Neural-network predictions for possibly hypothetical materials:

ML-r2SCAN meta-GGA run on amorphous Sc13.5La10.4Al8.1Hf6.6O61.3 (remark: a learned potential made the glass) finished: zero-frequency dielectric constant = 19.4
ML-r2SCAN meta-GGA run on amorphous cobalt-hafnium-nickel-aluminum (71 at.% Co, 18 at.% Hf, 8 at.% Ni and 3 at.% Al) (remark: a learned potential made the glass) finished: mass density = 10.44 g/cm3
ML-r2SCAN meta-GGA run on CaGaF5 (C2/c) finished: shear modulus μ = 34.0 GPa
ML-r2SCAN meta-GGA run on amorphous B14.7Ti14Hf7.2O64.2 (remark: a learned potential made the glass) finished: zero-frequency dielectric constant = 14.0
ML-r2SCAN meta-GGA run on Pt3Pb/InGaP2 (001) metal-semiconductor junction finished: interface energy = -0.55 J/m²
ML-r2SCAN meta-GGA run on Ba3Hf3CoGe4Rh4 (P21/m) finished: ρ(300 K) = 83 uOhm cm
ML-r2SCAN meta-GGA run on NbO/F-terminated diamond (100) metal-semiconductor junction finished: interface energy = -4.06 J/m²
ML-r2SCAN+U run on Cs2Ti3V2W4O24 (Ima2) finished: shear modulus μ = 54 GPa
ML-r2SCAN meta-GGA run on O9Sn (P4/m) finished: shear modulus μ = 8.0 GPa
ML-HSE06 hybrid DFT run on Ag2SnGeS4 (Pmn21) finished: optical permittivity ε_opt = 7.15
ML-HSE06 hybrid DFT run on MgNiTe2 (P4/m) finished: optical permittivity ε_opt = 7.77
ML-r2SCAN+U run on Pr2Zr5Mn2Co2O18 (Cm) finished: effective mass of electrons = 7.0 m_e